Neural-network predictions for materials that may not exist.

We ran ML-r²SCAN+rVV10 on SrGaGe [P2/m, no. 10] and found that its energy of formation is -0.62 eV/atom. When amorphous Si75Zn25 oxynitride with 38% N is calculated with ML-DFT (r2SCAN) (remark: a learned potential made the glass), the static dielectric constant is 7.32. We ran ML-DFT (r2SCAN) on Ba6Sr3Zn3Te6P8 [R-3c, no. 167] and found that its mean electron mass is 1.13 m_e. When a bilayer of MnSb2F12 is calculated with ML-r²SCAN+rVV10 (remark: this method failed a lab check), the work of separation is 0.279 J/m². When Pb2HfGeO6 [P-1, no. 2] is calculated with ML-DFT (r2SCAN), the bulk modulus is 132 GPa. We ran ML-DFT (r2SCAN) on Co55Si33P12 glass (at.%) (remark: a learned potential made the glass) and found that its density is 6.75 g/cm³. We ran ML-RPBE on the (114) surface of Ca2YAg3 [P4/mmm] and found that its adsorption energy of O by RPBE is -2.29 eV. We ran ML-DFT (r2SCAN) on AgAu2 [Pnma, no. 62] (remark: without LO-TO splitting) and found that its top optical phonon is 159 cm-1. When CuAl3O2N2 [P-1, no. 2] is calculated with ML-hybrid DFT (HSE06), the estimated band gap is 3.06 eV. When PdSn on CdSe(0001) is calculated with ML-r²SCAN with HSE06 band edges (remark: this method failed a lab check), the electron barrier is 0.00 eV. We ran ML-r²SCAN with HSE06's shift on Hf25Ge27Te48 glass (at.%) (remark: a learned potential made the glass; this method failed a lab check) and found that its estimated Tauc gap is 1.18 eV. We ran ML-DFT (r2SCAN) on the (102) surface of FeSi [Pnma] and found that its surface energy is 1.99 J/m2. When Ni14GeAs [Pm, no. 6] is calculated with ML-DFT (r2SCAN), the energy of formation is -0.04 eV/atom. We ran ML-DFT (r2SCAN) on Ga2O3-In2O3-SnO2 glass (molar ratio 64:16.2:19.8) (remark: a learned potential made the glass) and found that its static dielectric constant is 12.7. When MgO-BaO glass (molar ratio 82:18) is calculated with ML-r²SCAN+rVV10 (remark: a learned potential made the glass), the Young's modulus is 89 GPa. We ran ML-r²SCAN+rVV10 on Cs3RbHfO4 [Ima2, no. 46] and found that its shear modulus is 9.1 GPa. We ran ML-DFT (r2SCAN) on Pd3Rh2Al2 [C2/m, no. 12] and found that its estimated band gap is 0.00 eV. When BeGe2P2 [F222, no. 22] is calculated with ML-DFT (r2SCAN), the hole mass is 0.33 m_e. We ran ML-DD-r²SCANH with spin-orbit coupling on Rb2GeP2 [Ibam, no. 72] and found that its estimated band gap is 2.39 eV. When a film of monoclinic BiO2 (111) on orthorhombic Ag5SbS4 (010) is calculated with ML-r²SCAN+rVV10 with HSE06 band edges, the valence offset (film less substrate) is -1.69 eV. We ran ML-DFT (r2SCAN) on Ca3MgS4 [P4/mmm, no. 123] and found that its shear modulus is 43.6 GPa. When BaAg6Sn2(2 1 1) surface [P4/mmm, no. 123] is calculated with an ML model of the study of adsorption in HSE06 (starting from r²SCAN+rVV10's structures), the adsorption energy of H by HSE06 is 0.05 eV. When Gd2BMo4PdO15 [C2/c, no. 15] is calculated with ML-r²SCAN+U, the energy of formation is -2.39 eV/atom. When the (11-21) surface of HoPt2 [P6/mmm] is calculated with ML-DFT (r2SCAN), the work function is 4.02 eV.